Q: What does ML-r2SCAN+rVV10 with HSE06 band edges give for the tetragonal Si₃Ge(210) [diamond structure (310)]/monoclinic Ag₂ZnSiS₄(010) interface?
A: The VBO (Si₃Ge − Ag₂ZnSiS₄) is 1.61 eV.

Q: What does ML-r2SCAN+rVV10 with HSE06 band edges give for the cubic LiAlSi(110)/rhombohedral LiCoO₂(0001) interface?
A: The VBO (LiAlSi − LiCoO₂) is 2.43 eV.

Q: What does ML-r2SCAN+rVV10 with HSE06 band edges give for the trigonal Mg₃Sb₂(01-11)/hexagonal MoS₂(0001) interface?
A: The VBO (Mg₃Sb₂ − MoS₂) is 1.24 eV.

Q: What does ML-r2SCAN+rVV10 with HSE06 band edges give for the tetragonal AgInSe₂(110)/tetragonal CuGaS₂(101) interface?
A: The VBO (AgInSe₂ − CuGaS₂) is 0.00 eV.

Task: estimate the ML-r2SCAN+rVV10 with HSE06 band edges result for P2/c YTaO4(001) on P4/nmm WO3(001).
Answer: VBO (YTaO₄ − WO₃) 0.24 eV

Task: estimate the ML-r2SCAN+rVV10 with HSE06 band edges result for the orthorhombic PdF₄(100)/cubic C(110) interface.
Answer: VBO (PdF₄ − C) -0.11 eV

Task: estimate the ML-r2SCAN+rVV10 with HSE06 band edges result for I41/amd ZrSiO4(110) on I-42d CuGaS2(101).
Answer: VBO (ZrSiO₄ − CuGaS₂) -3.73 eV

Q: What does ML-r2SCAN+rVV10 with HSE06 band edges give for the hexagonal ZnO(11-20)/orthorhombic Sr₃SiO(010) interface?
A: The VBO (ZnO − Sr₃SiO) is -2.76 eV.

Task: estimate the ML-r2SCAN+rVV10 with HSE06 band edges result for the monoclinic PrNbO₄(010)/cubic BaSe(100) interface, coincidence cell 2 (remark: 4f levels left out).
Answer: VBO (PrNbO₄ − BaSe) -2.69 eV

Task: estimate the ML-r2SCAN+rVV10 with HSE06 band edges result for F-43m GaAs(110) on F-43m GaAs(100).
Answer: VBO (film − the substrate) -0.02 eV

Q: What does ML-r2SCAN+rVV10 with HSE06 band edges give for the rhombohedral Ag₃AsS₃(11-20)/orthorhombic InS(010) interface?
A: The VBO (Ag₃AsS₃ − InS) is 0.61 eV.

Task: estimate the ML-r2SCAN+rVV10 with HSE06 band edges result for the cubic CsH(100)/trigonal CaO₂H₂(0001) interface.
Answer: VBO (CsH − CaO₂H₂) 2.41 eV

Task: estimate the ML-r2SCAN+rVV10 with HSE06 band edges result for the cubic SiGe(110)/rhombohedral KYS₂(10-14) interface, coincidence cell 2.
Answer: VBO (SiGe − KYS₂) 1.96 eV

Task: estimate the ML-r2SCAN+rVV10 with HSE06 band edges result for the tetragonal PrOI(001)/hexagonal WSe₂(0001) interface (remark: 4f levels left out).
Answer: VBO (PrOI − WSe₂) -1.81 eV

Task: estimate the ML-r2SCAN+rVV10 with HSE06 band edges result for the orthorhombic YScO₃(001)/orthorhombic SrHfO₃(010) interface.
Answer: VBO (YScO₃ − SrHfO₃) 0.45 eV

Q: What does ML-r2SCAN+rVV10 with HSE06 band edges give for the tetragonal Rb₂CaH₄(001)/rhombohedral Al₂O₃(0001) interface?
A: The VBO (Rb₂CaH₄ − Al₂O₃) is 1.16 eV.